Properties predicted by machine learning

When a (110) slab of strontium rhenium selenide SrReSe₃ (Pnnm, orthorhombic) is calculated with ML-DFT-r2SCAN, the ionization energy is 4.2 eV.